Machine-learning estimates, not calculations

Formula; Theory; Remark; Ideal work of separation [J m⁻²]
I4/mmm Bi2O2Se (103) covered by I4/mmm Nd2O2Te (103); ML-predicted r2SCAN+rVV10; -; 1.3
Na2O (111) covered by Fe (110); ML-predicted r2SCAN+rVV10; this method failed a lab check: a work of adhesion's change between two substrates; 0.6
F-43m NdPdBi (100) covered by Fm-3m ZrN (100); ML-predicted r2SCAN+rVV10; this method failed a lab check: work of separation; 1.4
Fm-3m NaCl (110) covered by Im-3 IrP3 (110); ML-predicted r2SCAN+rVV10; -; 0.9
Pnma LaYO3(001) on P42/nmc ZrO2(100); ML-predicted r2SCAN+rVV10; -; 1.8
Pm-3m KZnF3(100) on Pbam PbZrO3(001); ML-predicted r2SCAN+rVV10; -; 1.7
Fm-3m Xe (100) covered by Fd-3m LaMg2 (100); ML-predicted r2SCAN+rVV10; this method failed a lab check: work of separation; 0.2
P63/mmc WSe2 (0001) covered by Pn-3m Cu2O (110); ML-predicted r2SCAN+rVV10; -; 0.8
Mo-terminated Mo3Si (001) covered by Ir (111); ML-predicted r2SCAN+rVV10; this method has passed no lab check, and failed one on pairs that react; 4.3
P63/mmc Li3As (10-10) covered by Pm-3m TmAu (111); ML-predicted r2SCAN+rVV10; this method failed a lab check: work of separation; 1.3
Pm-3m PdCu3 (110) covered by Fd-3m HfW2 (111); ML-predicted r2SCAN+rVV10; -; 4.5
P63/mmc Tl (10-11) covered by P-3m1 PdTe2 (0001); ML-predicted r2SCAN+rVV10; -; 0.9
RuO2 (101) covered by Pt3Sn (111); ML-predicted r2SCAN+rVV10; this method has passed no lab check, and failed one on pairs that react; 1.7
Pbcn Rh2O3 (100) covered by Pm-3m TmMg (110); ML-predicted r2SCAN+rVV10; this method failed a lab check: work of separation; 4.9
I4/mmm Ba4As2O (101) covered by Fd-3m YRh2 (111); ML-predicted r2SCAN+rVV10; this method failed a lab check: work of separation; 1.7
brookite-type TiO2 (110) covered by Al3Sc (111); ML-predicted r2SCAN+rVV10; this method failed a lab check: a work of adhesion's change between two substrates; 1.6
P-6m2 WC (11-20) covered by P4/mmm Ba2Nb5O9 (001); ML-predicted r2SCAN+rVV10; -; 2
P-3m1 Ni2In3(01-11) on I-42d ZnSiAs2(110); ML-predicted r2SCAN+rVV10; this method failed a lab check: work of separation; 1.3
P63/mmc Ru(0001) on Fm-3m K2PtCl6(111); ML-predicted r2SCAN+rVV10; this method failed a lab check: work of separation; 0.9
K-terminated KMgF3 (001) covered by Li (110); ML-predicted r2SCAN+rVV10; this method failed a lab check: a work of adhesion's change between two substrates; 0.5
Pnma MoO3 (100) covered by P-3m1 Tm2O2S (0001); ML-predicted r2SCAN+rVV10; -; 0.4
Fd-3m LaNi2 (111) covered by Pnma ZrPtGe (001); ML-predicted r2SCAN+rVV10; -; 2.7
R-3m SnSb2Te4 (0001) covered by P63mc MoN (10-11); ML-predicted r2SCAN+rVV10; this method failed a lab check: work of separation; 1.4
Pm-3m VTc (100) covered by P63/mmc Ta2AlC (0001); ML-predicted r2SCAN+rVV10; -; 5.7
Cmce Ga (001) covered by I41md TaP (103); ML-predicted r2SCAN+rVV10; -; 1.5
P63/mmc Zr (10-10) covered by Pm-3n V3Si (100); ML-predicted r2SCAN+rVV10; -; 4.1
I4/mmm KAgO (110) covered by P63/mmc Ru (0001); ML-predicted r2SCAN+rVV10; this method failed a lab check: work of separation; 0.9
I4/m Ga2Te5 (121) covered by Fm-3m Cu (110); ML-predicted r2SCAN+rVV10; this method failed a lab check: work of separation; 1.6
I4/mmm In(110) on Fddd TiSi2(010); ML-predicted r2SCAN+rVV10; -; 1.6
F-43m InP (110) covered by P63/mmc Nb4AlC3 (0001); ML-predicted r2SCAN+rVV10; this method failed a lab check: work of separation; 2.8
Fm-3m Na2Te (110) covered by Pm-3m KZnF3 (110); ML-predicted r2SCAN+rVV10; -; 0.9
Mg-terminated KMgF3 (001) covered by Fe (110); ML-predicted r2SCAN+rVV10; this method failed a lab check: a work of adhesion's change between two substrates; 0.6